Formula & Space group & Case & Functional & Remark & Result \\
\hline
monoclinic Cd1 Cu2 O4 Pt1 & C2 & - & ML-r²SCAN+U and HSE06 & - & total (electronic + ionic) dielectric constant 9.6 \\
Rb2Mg2Te3 & C2/c & - & ML-r²SCAN+rVV10 & - & isotope-pure κ$_{ph}$ at T = 300 K, averaged over directions (BTE, r2SCAN) 0.60 W m-1 K-1 \\
a-Si–Ti–Ba–B–O (23 at.% Si, 4.6 at.% Ti, 4.2 at.% Ba, 3.5 at.% B and 64.7 at.% O) & - & - & ML-r²SCAN+rVV10 & a learned potential made the glass & formation energy E$_f$ -3.03 eV atom⁻¹ \\
orthorhombic Ce3 N1 Y1 & Cmcm & - & ML-DFT-r2SCAN & - & shear modulus of elasticity 29.2 GPa \\
trigonal O6 Sb1 Ti1 Y1 & P312 & - & ML-DFT-r2SCAN & - & shear modulus of elasticity 75 GPa \\
B2 HoRh(111) on top of orthorhombic GdAlO$_3$(100) & - & - & ML-r²SCAN+rVV10 with HSE06 band edges & this method failed a lab check; 4f levels left out & n-type Schottky barrier height 2.65 eV \\
monoclinic B2 S6 Sr3 & C2/c & one boron and one strontium atom with their lattice sites swapped, charge: 0 & ML-DFT-r2SCAN & - & energy required to interchange two atoms on nearby lattice sites 4.46 eV \\
Sr5Au2Zn5 & Cmcm & neutral Zn vacancy, Zn-rich & ML-DFT-r2SCAN & - & formation energy E$_f$ 0.58 eV \\
Mn9NbGe6AsN & P63mc & - & ML-DFT-r2SCAN & - & bulk modulus K 93 GPa \\
CaAu5 on AlN(000-1) & - & - & ML-r²SCAN with HSE06 band edges & this method failed a lab check & n-type Schottky barrier height 2.54 eV \\
hcp Os(0001)/orthorhombic YAlO$_3$(110) interface & - & - & ML-r²SCAN+rVV10 & this method failed a lab check & work of separation 1.51 J/m2 \\
monoclinic Br10 Cl2 Cu2 H8 N2 & P2$_1$/c & - & ML-DFT-HSE06 & - & estimated band gap 1.55 eV \\
(110)-oriented cubic O8 Pb6 Si1 surface & F$\bar{4}$3m & - & an ML model of the study of adsorption in HSE06+D4 (starting from r²SCAN's structures) & - & HSE06-D4 adsorption energy of CO -0.43 eV \\
orthorhombic B4 Co1 Fe3 Ni4 & Aem2 & - & ML-DFT-r2SCAN & - & bulk modulus K 246 GPa \\
monoclinic Co2 Te1 Y5 & Pc & - & ML-DFT-r2SCAN & - & ω$_p$ 1.21 eV \\
V2AuIn & P4/mmm & - & ML-DFT-r2SCAN & - & shear modulus of elasticity 54 GPa \\
a-AsTe (atomic ratio As:Te = 9:91) & - & - & ML-r²SCAN+D3 & a learned potential made the glass & energy of formation 0.12 eV atom⁻¹ \\
Zr2Si on ZnSe(001) & - & - & ML-DFT-r2SCAN & - & interfacial energy σ -0.01 J/m2 \\
monolayer GaSe on As(0001) & - & - & ML-r²SCAN+rVV10 with HSE06 band edges & this method failed a lab check & n-type Schottky barrier height 0.97 eV \\
Li(110) on VN(001) (rock salt structure) & - & - & ML-r²SCAN+rVV10 & this method failed a lab check & work of separation 1.68 J/m2 \\
hexagonal Cl3 H1 O6 Tl2 & P6$_3$/mcm & - & ML-DFT-r2SCAN & - & formation energy from the elements -0.50 eV atom⁻¹ \\
Mg3Ba3Ga2 & P-62m & - & ML-DFT-r2SCAN & - & bulk modulus K 23.0 GPa \\
Ca4MnPdBr6Cl6 & P-4m2 & - & ML-r²SCAN+U+rVV10 & - & electron effective mass 1.31 m_0 \\
trigonal copper chromium diselenide (CuCrSe$_2$) & P31m & - & ML-DFT-r2SCAN & without LO-TO splitting & highest Γ-point phonon frequency 289 cm^-1 \\